compound & symmetry & case & functional & result \\
\hline
Al3V2In3O12 & R3 & - & ML-r²SCAN+U & bulk modulus 209 GPa \\
Cs₂F₈KPa & I4̄m2, #119 & (100) facet & ML-DFT-r2SCAN & surface energy 0.20 J/m2 \\